Estimated by a model fitted to DFT

| Crystal | Functional | Remark | Work of interfacial separation [J m-2] |
|---|---|---|---|
| MAX-phase Ti₂AlN (0001) deposited on monoclinic ZnAs₂ (100) | ML-estimated r2SCAN+rVV10 | this method failed a lab check: work of separation | 2.41 |